# ML estimates for materials that may not exist (not calculations)

Formula & Functional & Remark & Work of separation [J/m²] \\
\hline
2L-HfGaTe & ML-r2SCAN+rVV10 & this method failed a lab check & 0.41 \\
2L-AsI$_3$ & ML-r2SCAN+rVV10 & this method failed a lab check & 0.21 \\
2L-RhSe & ML-r2SCAN+rVV10 & this method failed a lab check & 0.54 \\
2L-Zn$_2$Bi$_2$Se$_5$ & ML-r2SCAN+rVV10 & this method failed a lab check & 0.34 \\
2L-GeSiCl & ML-r2SCAN+rVV10 & this method failed a lab check & 0.21 \\
2L-CuMn$_2$O$_2$Cl$_2$ & ML-r2SCAN+rVV10 & this method failed a lab check & 0.28 \\
2L-Pb$_2$Bi$_2$S$_5$ & ML-r2SCAN+rVV10 & this method failed a lab check & 0.29 \\
2L-MnSiTe$_3$ & ML-r2SCAN+rVV10 & this method failed a lab check & 0.29 \\